Estimates from a network trained on simulations for possibly hypothetical materials (not simulated directly).

We ran ML-r2SCAN + spin-orbit coupling on Ca2Mg2CuP3 (space group P6_3/mmc) and found that its r2SCAN band gap with spin-orbit coupling is 0.73 eV. We ran ML-r2SCAN + spin-orbit coupling on K5Sr4P2CSe3O11 (space group P-1) and found that its r2SCAN band gap with spin-orbit coupling is 1.87 eV. We ran ML-r2SCAN + spin-orbit coupling on Re3S4Br (space group P21/c) and found that its r2SCAN band gap with spin-orbit coupling is 1.85 eV. When TiFeOsSi (space group F-43m) is calculated with ML-r2SCAN + spin-orbit coupling, the r2SCAN band gap with spin-orbit coupling is 0.48 eV. We ran ML-r2SCAN + spin-orbit coupling on RbMgAuTe2 (space group Cmme) and found that its r2SCAN band gap with spin-orbit coupling is 2.13 eV. When La2Ti4ZnO12 (space group C2/m) is calculated with ML-r2SCAN + spin-orbit coupling, the r2SCAN band gap with spin-orbit coupling is 3.00 eV. We ran ML-r2SCAN + spin-orbit coupling on Rb3OI (space group P63/mmc) and found that its r2SCAN band gap with spin-orbit coupling is 1.37 eV. We ran ML-r2SCAN + spin-orbit coupling on C20H36N4O4As2S4 (space group P-1) and found that its r2SCAN band gap with spin-orbit coupling is 2.58 eV. We ran ML-r2SCAN + spin-orbit coupling on HgCaZnTe3 (space group Cmcm) and found that its r2SCAN band gap with spin-orbit coupling is 0.77 eV. When As2Te2S (space group R-3m) is calculated with ML-r2SCAN + spin-orbit coupling, the r2SCAN band gap with spin-orbit coupling is 0.61 eV. We ran ML-r2SCAN + spin-orbit coupling on LiRbGeH6 (space group P-31c) and found that its r2SCAN band gap with spin-orbit coupling is 2.44 eV. We ran ML-r2SCAN + spin-orbit coupling on Li4TiGeO6 (space group C2) and found that its r2SCAN band gap with spin-orbit coupling is 3.76 eV.